Machine-learning estimates, not calculations

fluorite CeO2, nearest-neighbour configuration of Be occupying one Ce site and substitutional I on the O site; estimated HSE06; binding energy for Be_Ce(+2) + I_O(+3) → Be_Ce–I_O(+5): 3.02 eV
wurtzite ZnO, single Ti atom replacing Zn as a nearest neighbour of Ga on the Zn sublattice; ML-HSE06 (remark: shallow levels aren't counted); (+3/+2) level measured from the valence band maximum: 1.88 eV
monoclinic HfO2 (P21/c), 1NN complex of the Ba-on-Hf substitution with a single Ni atom replacing Hf; ML-HSE06; Fermi-level-dependent binding energy at the conduction band's bottom: -0.59 eV
zinc-blende BAs, complex of fluorine at an arsenic site and the boron vacancy; estimated HSE06 (remark: shallow levels aren't counted); depth of the 0/-1 level below the CBM: 1.13 eV
cubic BN, F at an interstitial site and F occupying one N site side by side; ML-estimated HSE06; binding energy of the pair in charge state -1: 1.8 eV
TiO2 (P42/mnm), Ru interstitial in the +3 charge state, rutile; ML-estimated HSE06; rate-limiting migration barrier: 2.08 eV
4H-SiC, Cl occupying one C site directly beside Ag occupying one Si site; surrogate HSE06 (remark: shallow levels aren't counted); E(+2/+1) − E_VBM: 0.56 eV
monoclinic ZrO2, As_O-In_Zr complex; ML-estimated HSE06; energy released by the reaction As_O(-1) + In_Zr(-1) → As_O–In_Zr(-2): 0.17 eV